README: all listed values are machine-learned estimates of what the stated method would give and should not be cited as calculations or measurements. Some random noise has been added.

At the ML-HSE06 level, the binding energy of the complex (neutral pair from neutral constituents, energy released on pairing) for the (Mn_Al–Cuᵢ) defect complex in θ-Al₂O₃ is 1.2 eV.
This section concerns Cl on O's site next to interstitial vanadium in ZrSiO4 (I41/amd), whose E_bind (energy cost of separating the pair) for neutral defects in ML-HSE06 is -0.9 eV.
We consider the Sb_Si–Al_i pair in beta-N4Si3, for which the ML-HSE06 binding energy Eb (isolated defects minus complex) for neutral pair from neutral constituents is 1.0 eV.
[ML-HSE06] The pair binding energy for neutral pair from neutral constituents (energy released on pairing) for the Ni–Pt complex (Ni_i–Pt_In) in ZB indium phosphide is about 1.04 eV.
The entry for the 1NN complex of Si on the Se sublattice with a vacant W site in WSe2 monolayer records the ML-HSE06 pair binding energy (neutral charge states, negative if unbound) as 1.9 eV.
The value we adopt for the ML-HSE06 association energy for neutral defects (energy released on pairing) of a vacancy of N next to Na on N's site in Si2N2O (Cmc21) is 0.4 eV.
With ML-HSE06, the E_bind for neutral pair from neutral constituents (energy cost of separating the pair) for Ba on B's site next to Sr on B's site in h-BN (P63/mmc) is 2.0 eV.
The predicted pairing energy for neutral defects (positive = bound) for the silicon-phosphorus pair (Si_O–P_O) in hexagonal lanthanum oxide (P-3m1), using ML-HSE06, is 0.1 eV.
Next is a hydrogen atom occupying a fluorine lattice site adjacent to a nickel atom occupying a calcium lattice site in cubic CaF2 (calcium fluoride) (#225), where ML-HSE06 puts the binding energy (neutral pair from neutral constituents, > 0 is attractive) at 5.1 eV.
The ML-HSE06 result for the binding energy Eb for neutral defects (energy cost of separating the pair) of a pair made of a S atom occupying an As lattice site and O at an interstitial site in zinc-blende AlAs is about 1.6 eV.
Result for a defect pair of a Hf-for-Y substitution and interstitial Ti in cubic Y2O3 (Ia-3, No. 206), ML-HSE06 level, complex binding energy for neutral defects (isolated defects minus complex): 0.5 eV.
The binding energy Eb (neutral defects, positive means attraction) that ML-HSE06 assigns to the (F_O + S_O) complex in HfO2 (No. 29) is 0.08 eV.
Within the ML-HSE06 approximation, the binding energy of the complex (neutral defects, positive = bound) for the ($\mathrm{Cr_{i}}$–$\mathrm{Cr_{Ga}}$) defect complex in InGaZnO$_4$ (IGZO) (P2/m, an ordered alloy) takes the value 1.01 eV.
Note that the ML-HSE06 association energy (positive means attraction) for neutral defects for the N_O–Zr_In center in InGaZnO4 (IGZO) (#10, modeled as an ordered alloy) is 2.27 eV.
ML-HSE06 | MoSe2 monolayer containing a single Ru adatom and a single F atom replacing Se as nearest neighbours | binding energy (drop in energy from two distant neutral defects to one neutral pair) | 1.67 eV
At the ML-HSE06 level, the binding energy (positive = bound) for neutral defects for the complex formed by an interstitial Zn atom and a P dopant on a N site (Zn_i–P_N) in wurtzite AlN (P6_3mc, No. 186) is 1.3 eV.
For a Mo–Sb defect pair (Mo_i–Sb_S) in 2H-tungsten disulfide, the pairing energy (neutral defects, energy released on pairing) expected from ML-HSE06 is about 2.7 eV.
Checked the ML-HSE06 pair binding energy (neutral pair from neutral constituents, energy cost of separating the pair) for the Pd–Sb complex (Pd_i–Sb_O) in wurtzite zinc(II) oxide and got about 2.1 eV.
